Approximate values from a learned model for materials that may not exist

ML-r2SCAN with HSE06's shift run on amorphous Y34Te66 (remark: a learned potential made the glass; this method failed a lab check) finished: predicted optical band gap E_g from the Tauc plot = 1.56 eV
ML-DFT (r2SCAN) run on SnSO4 (Pnma) finished: optical dielectric constant calculated with r2SCAN = 3.27
ML-r2SCAN, quasi-harmonic to first order run on yttrium diboride (YB2) (P6/mmm) finished: direction-averaged linear expansion coefficient α_L(300 K) computed with the r2SCAN functional = 6.6 ppm/°C
ML-DFT (r2SCAN) run on (103) ordered Mg3.75Hg0.25Bi surface (P4/mmm) finished: work function = 3.64 eV
ML-DFT (r2SCAN) run on CrNiP2 (Pmc2_1) finished: ω_p = 1.97 eV
ML-HSE06 with spin–orbit coupling run on interface of GaSb0.125As0.875 with Al0.8125In0.1875P, pseudomorphic on Zn0.875Cd0.125Se(001) (remark: this method failed a lab check) finished: conduction band lineup (second layer measured from the first layer) = -0.04 eV
ML-hybrid DFT (HSE06) run on aluminium tantalate (AlTaO4) (I4_1md), sulfur dopant on an oxygen site (S_O) (remark: further charges may be stable) finished: (+1/0) CTL above the VBM = 1.27 eV
ML-DFT (r2SCAN) run on Y5Zr3Mn3Zn4Sn (P6_3/mmc) finished: modulus of rigidity = 41.8 GPa